These calculated values have been blurred a little, so none is exact.

We report the approximate DFT-HSE06 migration energy along [0 0 1] for C migration by the interstitial mechanism in YF3 (Pnma, orthorhombic, charge -2, unpaired electrons: 2) as 0.8 eV.
The predicted CBM of AlAs relative to GaAs for GaAs/AlAs on Al0.5Ga0.5As(001), using approximate HSE06 + spin-orbit coupling, is about 0.5 eV.
The approximate DFT-HSE06 result for the binding energy for (Ca_Hf–H_i)^{-1} from Ca_Hf^{-2} + H_i^{+1} (positive if bound) of a calcium–hydrogen defect pair (Ca_Hf–H_i) in m-hafnia is about 0.9 eV.
Approximate r2SCAN (VASP, relaxed) puts the segregation energy relative to the bulk for interstitial carbon occupying a film void with no near neighbours (site 2) in model 21 of the amorphous Ti0.50(Si,Ge)0.50-on-Si0.5Ge0.5 contact at -0.42 eV.
Note on migration of the arsenic interstitial in Sc2O3 (scandia) (Ia-3, cubic, bixbyite, charge state -1): migration barrier for 3D percolation with approximate DFT-HSE06 is about 1.14 eV.
System: a scandium–gallium defect pair (Sc_Ga–Ga_i) in hexagonal gallium(III) nitride (remark: Sc_Ga–Ga_i(+3) has rearranged away from the named sites); functional: approximate DFT-HSE06; metastable Ec − ε(+3/+2): 0.87 eV.
For the Fddd Sc2S3(001)/I-42d CuAlTe2(110) heterointerface, we find the approximate r2SCAN+rVV10 with HSE06 band edges CBM of Sc2S3 relative to CuAlTe2 to be -1.87 eV.
Checked the approximate DFT-r2SCAN solute-vacancy binding energy (positive when binding is favorable) for V_Al-mediated Ag_Al diffusion in Al (aluminum) (Fm-3m, cubic, fcc) and got 0.13 eV.
Approximate r2SCAN (VASP, relaxed, force limit: 0.01) segregation energy relative to the bulk for the sulfur dopant on germanium site 8 (surrounded by 9 Ti) in the film of an a-Ti0.62(Si,Ge)0.38-on-Si0.5Ge0.5 contact (sample 3): -2.83 eV.
